| Compound | Theory | Remark | Unrelaxed work of separation [J/m²] |
|---|---|---|---|
| film of crystalline MgSr on a-HfO₂, with 4.5 interfacial O atoms per nm² | ML-DFT (r2SCAN) | a learned potential made the glass | 3.09 |
| film of largely disordered WTl on a-HfO₂, with 7 interfacial O atoms per nm² | ML-DFT (r2SCAN) | a learned potential made the glass | 2.17 |
| film of Ni₃Pt on a-Al₂O₃ | ML-DFT (r2SCAN) | a learned potential made the glass | 1.54 |
| Tc3Sr on amorphous ZrO2 | ML-DFT (r2SCAN) | a learned potential made the glass | 2.64 |
| film of MgTi on a-Al₂O₃ | ML-DFT (r2SCAN) | a learned potential made the glass | 1.92 |
| film of crystalline technetium mononitride on a-ZrO₂ | ML-DFT (r2SCAN) | a learned potential made the glass | 2.29 |
| film of largely disordered La₃Cu on a-HfO₂ | ML-DFT (r2SCAN) | a learned potential made the glass | 3.60 |
| film of W₃Nb on a-HfO₂ | ML-DFT (r2SCAN) | a learned potential made the glass | 3.05 |
| Sn3Nb on amorphous HfO2 | ML-DFT (r2SCAN) | a learned potential made the glass | 0.52 |
| film of crystalline Ir₃VN₄ on a-HfO₂ | ML-DFT (r2SCAN) | a learned potential made the glass | 2.14 |
| film of WZn on a-HfSiO₄ | ML-DFT (r2SCAN) | a learned potential made the glass | 0.69 |
| film of crystalline Ti₃Ag on a-HfO₂ | ML-DFT (r2SCAN) | a learned potential made the glass | 3.80 |
| NbSb on amorphous ZrO2 with 2 O/nm² between them | ML-DFT (r2SCAN) | a learned potential made the glass | 1.83 |
| film of Co₃Sc on a-ZrO₂, with 2 interfacial O atoms per nm² | ML-DFT (r2SCAN) | a learned potential made the glass | 3.85 |
| Ir3Zr on amorphous HfSiO4 | ML-DFT (r2SCAN) | a learned potential made the glass | 1.77 |
| film of crystalline Pd₃Ir on a-ZrO₂, with 7 interfacial O atoms per nm² | ML-DFT (r2SCAN) | a learned potential made the glass | 1.88 |
| film of crystalline W₃HfC₄ on a-Al₂O₃ | ML-DFT (r2SCAN) | a learned potential made the glass | 1.38 |
| film of TiIn on a-Al₂O₃ | ML-DFT (r2SCAN) | a learned potential made the glass | 1.02 |
| Ti3Nb on amorphous HfO2 | ML-DFT (r2SCAN) | a learned potential made the glass | 4.01 |
| film of W₃Bi on a-HfSiO₄ | ML-DFT (r2SCAN) | a learned potential made the glass | 0.21 |
| film of Cr₃Ca on a-Al₂O₃ | ML-DFT (r2SCAN) | a learned potential made the glass | 2.43 |
| film of YRe on a-HfSiO₄ | ML-DFT (r2SCAN) | a learned potential made the glass | 2.43 |
| film of crystalline Ba₃Ni on a-Al₂O₃, with 4.5 interfacial O atoms per nm² | ML-DFT (r2SCAN) | a learned potential made the glass | 2.31 |
| film of Si₃Mo on a-ZrO₂ | ML-DFT (r2SCAN) | a learned potential made the glass | 1.73 |